Estimated by a model fitted to DFT

- α-aluminium oxide, complex formed by a vacancy on the Al sublattice and substitutional Cd on the Al site: ML-DFT-HSE06 (remark: shallow levels aren't counted) (-/2-) defect level above the top of the valence band 1.81 eV
- zinc-blende gallium monoarsenide in #216, complex formed by substitutional Ti on the Ga site and substitutional Sc on the Ga site: ML-DFT-HSE06 (remark: shallow levels aren't counted) (+/0) defect level above the top of the valence band 0.69 eV
- c-elemental silicon, complex formed by Ge on a lattice site and Ag on a lattice site: estimated DFT-HSE06 (remark: shallow levels aren't counted) (+/0) defect level above the top of the valence band 0.19 eV
- alpha-quartz germanium oxide, complex formed by an interstitial Ni atom and substitutional Hf on the Ge site: surrogate DFT-HSE06 (remark: shallow levels aren't counted) (+/0) defect level above the top of the valence band 2.87 eV
- wurtzite aluminium nitride in #186, complex formed by an interstitial Li atom and substitutional Hf on the Al site: ML-predicted DFT-HSE06 (remark: shallow levels aren't counted) (+/0) defect level above the top of the valence band 4.54 eV
- 3C-carborundum in #216, complex formed by substitutional Zn on the C site and substitutional P on the Si site: ML-estimated DFT-HSE06 (remark: shallow levels aren't counted) (2+/+) defect level above the top of the valence band 0.05 eV
- monoclinic hafnium dioxide in #14, complex formed by substitutional Si on the Hf site and substitutional Cu on the Hf site: surrogate DFT-HSE06 (remark: shallow levels aren't counted) (2-/3-) defect level above the top of the valence band 3.12 eV
- cubic indium sesquioxide, complex formed by an interstitial vanadium atom and substitutional C on the O site: surrogate DFT-HSE06 (remark: shallow levels aren't counted) (5+/3+) defect level above the top of the valence band 1.41 eV
- 3C-gallium monophosphide, complex formed by a native P interstitial and substitutional In on the Ga site: estimated DFT-HSE06 (remark: shallow levels aren't counted) (2+/+) defect level above the top of the valence band 0.12 eV
- rutile titanium(IV) oxide in #136, complex formed by an interstitial Li atom and substitutional F on the O site: ML-predicted DFT-HSE06 (remark: shallow levels aren't counted) (2+/+) defect level above the top of the valence band 3.14 eV
- diamond (carbon), complex formed by an interstitial Fe atom and Cl on a lattice site: ML-predicted DFT-HSE06 (remark: shallow levels aren't counted) (-/2-) defect level above the top of the valence band 5.21 eV
- zircon-type ZrSiO$_{4}$, complex formed by a vacancy on the O sublattice and substitutional La on the Zr site: estimated DFT-HSE06 (remark: shallow levels aren't counted) (+/-) defect level above the top of the valence band 3.76 eV
- InGaZnO4 in P2/m, Ca on Ga's site next to Zn on Ga's site, an ordered alloy: estimated DFT-HSE06 (remark: shallow levels aren't counted) (+/0) defect level above the top of the valence band 0.23 eV
- disilicon dinitride oxide in #36, complex formed by substitutional Hf on the Si site and substitutional C on the N site: ML-predicted DFT-HSE06 (remark: shallow levels aren't counted) (+/0) defect level above the top of the valence band 0.42 eV
- β-trisilicon tetranitride, complex formed by substitutional Zn on the Si site and a Si antisite on the N site: estimated DFT-HSE06 (remark: shallow levels aren't counted) (-/3-) defect level above the top of the valence band 4.47 eV
- α-quartz SiO2 in P3221, Al on Si's site next to Sc on Si's site: surrogate DFT-HSE06 (remark: shallow levels aren't counted) (0/-) defect level above the top of the valence band 1.42 eV
- cuprite dicopper oxide, complex formed by substitutional Te on the O site and substitutional Si on the Cu site: ML-estimated DFT-HSE06 (remark: shallow levels aren't counted) (+/0) defect level above the top of the valence band 1.4 eV
- wurtzite gallium mononitride in #186, complex formed by substitutional P on the N site and substitutional Cl on the N site: ML-DFT-HSE06 (remark: shallow levels aren't counted) (2+/0) defect level above the top of the valence band 2.99 eV
- 2H-tungsten(IV) selenide, complex formed by substitutional Sb on the W site and substitutional P on the Se site: ML-DFT-HSE06 (remark: shallow levels aren't counted) (0/-) defect level above the top of the valence band 0.22 eV
- monoclinic zirconium oxide in #14, complex formed by an interstitial C atom and substitutional Cl on the O site: ML-DFT-HSE06 (remark: shallow levels aren't counted) (2-/3-) defect level above the top of the valence band 5.18 eV
- hafnium zirconate in #7, complex formed by a native O interstitial and an interstitial Li atom, chemically ordered alloy: surrogate DFT-HSE06 (remark: shallow levels aren't counted) (+/-) defect level above the top of the valence band 2.04 eV
- zinc-blende indium monophosphide, complex formed by substitutional As on the In site and substitutional Ag on the In site: ML-estimated DFT-HSE06 (remark: shallow levels aren't counted) (+/0) defect level above the top of the valence band 0.12 eV
- rock-salt magnesium monoxide, complex formed by substitutional K on the Mg site and substitutional Cl on the O site: estimated DFT-HSE06 (remark: shallow levels aren't counted) (+/0) defect level above the top of the valence band 0.44 eV
- hexagonal lanthanum(III) oxide, complex formed by an interstitial Cl atom and substitutional Al on the La site: estimated DFT-HSE06 (remark: shallow levels aren't counted) (0/-) defect level above the top of the valence band 2.68 eV
- tetragonal strontium titanium oxide in #140, complex formed by substitutional I on the O site and substitutional Ca on the Sr site: ML-DFT-HSE06 (remark: shallow levels aren't counted) (3+/+) defect level above the top of the valence band 0.72 eV
- fluorite cerium(IV) oxide, complex formed by substitutional Zr on the Ce site and substitutional Ba on the Ce site: ML-DFT-HSE06 (remark: shallow levels aren't counted) (0/-) defect level above the top of the valence band 1.12 eV
- cubic Y2O3 in Ia-3, vacancy of O next to interstitial Li: ML-estimated DFT-HSE06 (remark: shallow levels aren't counted) (3+/2+) defect level above the top of the valence band 2.82 eV
- zinc-blende SiGe, complex formed by an interstitial Cu atom and substitutional As on the Si site, chemically ordered alloy: estimated DFT-HSE06 (remark: shallow levels aren't counted) (2+/0) defect level above the top of the valence band 0.59 eV
- beta-gallia in #12, complex formed by substitutional Ni on the Ga site and substitutional Ca on the Ga site: ML-DFT-HSE06 (remark: shallow levels aren't counted) (-/2-) defect level above the top of the valence band 2.01 eV
- 2H-WS2 in P63/mmc, C on W's site next to La on W's site: estimated DFT-HSE06 (remark: shallow levels aren't counted) (+/0) defect level above the top of the valence band 0.07 eV
- rhombohedral lanthanum aluminum oxide in #167, complex formed by a vacancy on the Al sublattice and substitutional Y on the Al site: surrogate DFT-HSE06 (remark: shallow levels aren't counted) (+/0) defect level above the top of the valence band 0.74 eV
- zircon-type hafnium(IV) silicate, complex formed by substitutional P on the Si site and substitutional Mg on the Si site: surrogate DFT-HSE06 (remark: shallow levels aren't counted) (2+/+) defect level above the top of the valence band 0.42 eV